Estimates, from a fitted model

Columns: ML-estimated incompressibility [GPa]; ML-estimated enthalpy of formation [eV/atom]; ML-estimated thermal conductivity [W/mK]; ML-estimated volume per atom [Å³ per atom]; ML-estimated Debye temperature θ_D [kelvin]
Ti5ClO8 | 152 -3.13 2.71 11.61 575
Os2La2O7 | 166 -2.41 3.09 12.85 401
V6Ga4H12Pb3O30 | 65 -1.78 1.58 10.92 372
SiHg4Te6 | 33.0 -0.17 0.58 31.4 132
MgAl2Se4 | 44.3 -1.24 2.54 23.8 265
Ga8IrCe2 | 90 -0.59 18.7 19.23 284
Pd(MnP)2 | 113 -0.52 9.6 14.13 339
MnCl2O6 | 15.0 -0.40 2.68 15.40 242
WVNaO6 | 65 -2.27 2.47 13.06 354
SnFe4Sb12 | 92 -0.09 1.78 22.3 292
TaSb | 138 -0.24 10.1 20.5 300
Be4N | 143 -0.39 75 7.51 1223